ordered In0.75Ga0.25S (#6), vacancy on the gallium sublattice
functional: ML-r2SCAN with HSE06 band edges
remark: further charges may be stable
E_CBM - E(0/-1): 1.29 eV

Sc5V2O12 (#5)
functional: ML-r2SCAN+U
maximum integrated spin magnetization within an atomic sphere: 0.72 μB